Sr2Zn3Cu4Sn (P-4m2) / ML-r²SCAN / least unscreened plasma energy over polarisations 3.28 eV
Hf2OS3 (P-3m1) / ML-r²SCAN+rVV10 / distance to the next valence band 0.057 eV
ScPd3Zn2 (P63/mmc) / ML-r²SCAN / colour CIELAB (L*) 74.7
PbS2 (I41/amd) / ML-r²SCAN with spin–orbit coupling / conduction spin splitting 0.0 meV